Predictions of a model fitted to DFT for real and hypothetical materials.

ML-r2SCAN run on Sc2Fe3Ir in No. 194 finished: smallest eigenvalue of the unscreened plasma frequency tensor = 2.6 eV
ML-r2SCAN run on ordered Y4Al1.5In1.5Pt in No. 20 finished: smallest eigenvalue of the unscreened plasma frequency tensor = 1.4 eV
ML-r2SCAN run on La10GaNi2Ag2Sn4Pd2 in P-6m2 finished: smallest eigenvalue of the unscreened plasma frequency tensor = 1.3 eV
ML-r2SCAN run on Ta4SnC2 in No. 63 finished: smallest eigenvalue of the unscreened plasma frequency tensor = 2.7 eV
ML-r2SCAN run on IrPdPt6 in No. 123 finished: smallest eigenvalue of the unscreened plasma frequency tensor = 5.7 eV
ML-r2SCAN run on La2PdSn8 in No. 123 finished: smallest eigenvalue of the unscreened plasma frequency tensor = 4.0 eV
ML-r2SCAN run on Sr7Zn5Ge2IrPt2 in No. 164 finished: smallest eigenvalue of the unscreened plasma frequency tensor = 1.6 eV
ML-r2SCAN run on YAu2W in No. 194 finished: smallest eigenvalue of the unscreened plasma frequency tensor = 2.9 eV
ML-r2SCAN run on La2YNbGa4Cu2Pd2 in P-3m1 finished: smallest eigenvalue of the unscreened plasma frequency tensor = 2.3 eV
ML-r2SCAN run on LaRhSn3 in Pmn21 finished: smallest eigenvalue of the unscreened plasma frequency tensor = 2.1 eV
ML-r2SCAN run on Ti3Zn2Ni4 in C2/m finished: smallest eigenvalue of the unscreened plasma frequency tensor = 2.2 eV
ML-r2SCAN run on Sr2Ta3Ti3Ag6P11 in I4/mmm finished: smallest eigenvalue of the unscreened plasma frequency tensor = 1.0 eV
ML-r2SCAN run on SrCeNi2Sn4 in No. 38 finished: smallest eigenvalue of the unscreened plasma frequency tensor = 2.6 eV
ML-r2SCAN run on Th3Cr3Co4Sb3Ir6 in No. 186 finished: smallest eigenvalue of the unscreened plasma frequency tensor = 1.1 eV
ML-r2SCAN run on Ti2CrGe2 in No. 127 finished: smallest eigenvalue of the unscreened plasma frequency tensor = 2.6 eV
ML-r2SCAN run on ScNb3Sn2Al2 in No. 156 finished: smallest eigenvalue of the unscreened plasma frequency tensor = 2.1 eV